Surrogate-model predictions

[estimated HSE06] 4H-SiC, nearest-neighbour pair of an interstitial F atom and Pt occupying one C site (remark: shallow levels aren't counted): ε(+2/+1) referenced to the valence band edge = 0.74 eV
[ML-predicted HSE06] alpha-Al2O3 in R-3c, substitutional Li on the Al sublattice beside Cd in place of one Al atom (remark: shallow levels aren't counted): energy of the 0/-1 transition above the valence band top = 1.25 eV
[ML-estimated HSE06] CaF2 in Fm-3m, nearest-neighbour configuration of substitutional C on the Ca site and the Be-on-Ca substitution: E_B (neutral) = 1.29 eV
[ML-predicted HSE06] β-Si3N4, complex of S on the N site and interstitial O: complex binding energy, S_N(+1) + O_i(-2) → S_N–O_i(-1) = 2.28 eV
[surrogate HSE06] monoclinic HfO2 in P21/c, Ag_Hf-Mn_i complex: energy gain upon Ag_Hf(-1) + Mn_i(+4) → Ag_Hf–Mn_i(+3) = 2.38 eV
[surrogate HSE06] HfZrO4 in Pc, nearest-neighbour pair of one W atom in place of a host Hf atom and Al at a site normally held by Zr, an ordered alloy (remark: shallow levels aren't counted): +1/0 ionization level above the VBM = 3.35 eV
[surrogate HSE06] diamond cubic Si, complex of a substitutional S dopant and the vanadium interstitial: binding energy (positive if they attract) (between neutral defects) = 1.65 eV
[ML-HSE06] hafnon, HfSiO4, interstitial Cu next to interstitial N (remark: shallow levels aren't counted): 0/-1 thermodynamic level (from VBM) = 4.48 eV